Learned estimates of DFT results for possibly hypothetical materials (not calculations)

With ML-r²SCAN, we obtain for InAlMnLi (#58) a predicted band-gap energy of 0.00 eV.
Calculations on Rb2VF6 (Immm) with ML-r2SCAN+U (remark: without LO-TO splitting) yield a highest-frequency Γ mode without LO–TO splitting of 633 cm⁻¹.
Calculations on Ni4Co8Ta15P12 (#87) with ML-r²SCAN yield a G-modulus of 129 GPa.
With ML-r²SCAN, we obtain for AuTi on amorphous Al2O3 with 4.5 O/nm² between them (remark: a learned potential made the glass) an unrelaxed W_ad of 2.69 J/m2.
Calculations on ZnAu2Mg5 (#55) with ML-r²SCAN yield a formation energy per atom of -0.37 eV/atom.
Calculations on MgTa2Au (P21) with ML-r²SCAN yield a G-modulus of 56 GPa.
With ML-r2SCAN+rVV10, we obtain for In2TlCsS4 (#125) a bulk elastic modulus of 28.1 GPa.
With ML-r2SCAN and HSE06, we obtain for ZnPbB2O5 (#5) a high-frequency dielectric constant of 3.39.